{"compound": "Zr3AlS", "space_group": "Cmcm", "method": "ML-r2SCAN", "figure of merit ρ_0λ [×10⁻¹⁶ Ω m²]": 19.1}
{"compound": "W(110) on scheelite-structured BaWO4(001)", "method": "ML-r²SCAN+rVV10", "interfacial separation [angstrom]": 1.60}
{"compound": "Y4Mn4BiSbTe6", "space_group": "P4/mmm", "method": "ML-r²SCAN+rVV10", "SOC-corrected formation energy [eV/atom]": -1.02}
{"compound": "Sc2MnRuRh4Re2", "space_group": "P4/mbm", "method": "ML-r2SCAN", "longitudinal wave velocity [km/s]": 5.44}
{"compound": "Ti8NiRh3", "space_group": "P4/mmm", "method": "ML-r2SCAN", "r.m.s. Fermi speed [×10⁵ m/s]": 3.71}
{"compound": "Ta(110) on rutile-structured IrO2(101)", "method": "ML-r²SCAN+rVV10", "interfacial separation [angstrom]": 1.21}
{"compound": "RbC6S2Br4", "space_group": "P2_12_12_1", "method": "ML-r2SCAN", "elastic tensor component C13 [GPa]": 6}
{"compound": "Th4RhCu", "space_group": "C2/c", "method": "ML-r2SCAN", "reflectivity at 450 nm [%]": 64.9}
{"compound": "Y2NiIrSn", "space_group": "Imm2", "method": "ML-r2SCAN", "V/N [Å³/atom]": 20.8}
{"compound": "Co3Al2Si2", "space_group": "F-43m", "method": "ML-r2SCAN", "transverse sound velocity [km/s]": 4.29}
{"compound": "C4H4AgF4N2HfO", "space_group": "Cmce", "method": "ML-r²SCAN+rVV10 and r²SCAN", "frequency of the strongest IR mode [cm-1]": 1366}
{"compound": "Fe3Ge2O8", "space_group": "Cmce", "method": "ML-r²SCAN+U shifted to the HSE06 gap", "long-wavelength refractive index": 2.06}
{"compound": "SrTb2Se4", "space_group": "Pnma", "system": "at 300 K", "method": "ML-r2SCAN", "heat-capacity-weighted phonon–phonon linewidth in per cent of frequency": 1.88}
{"compound": "Ti6Zn5InPd", "space_group": "P4/mmm", "method": "ML-r2SCAN", "B/G": 2.03}
{"compound": "Mg5Al6Zn", "space_group": "Immm", "method": "ML-r2SCAN", "energy of the lowest plasmon mode [eV]": 13.5}
{"compound": "La3YNb4Ir4", "space_group": "Immm", "method": "ML-r2SCAN", "solar absorptance α_s (opaque) [%]": 43.5}
{"compound": "NiHf3As2Te2", "space_group": "P-4m2", "method": "ML-HSE06", "density [g/cm³]": 9.5}
{"compound": "DyTeBr", "space_group": "Pmmn", "method": "ML-HSE06", "refractive index n": 2.32}
{"compound": "ordered ZrZn2In0.5Al1.5", "space_group": "P-4m2", "method": "ML-r2SCAN", "imaginary part of the dielectric constant due to interband transitions at 1.25 eV": 29.7}
{"compound": "I4/mcm W2B(211) on Pm-3m MgAu(111)", "method": "ML-r²SCAN+rVV10", "contact potential [eV]": 0.75}
{"compound": "Ho3CuSiS7", "space_group": "P6_3", "method": "ML-r2SCAN", "F_vib(100 K) [meV per atom]": 37.5}
{"compound": "LaV3Zn9Co2", "space_group": "I4mm", "method": "ML-r2SCAN", "elastic tensor component C11 [GPa]": 185}
{"compound": "Y2In2MoO9", "space_group": "P-1", "method": "ML-r²SCAN + spin-orbit coupling", "SOC-corrected r2SCAN band gap [eV]": 2.47}
{"compound": "Mg3Zn2Ga2", "space_group": "Immm", "method": "ML-r2SCAN", "r.m.s. Fermi speed [×10⁵ m/s]": 11.3}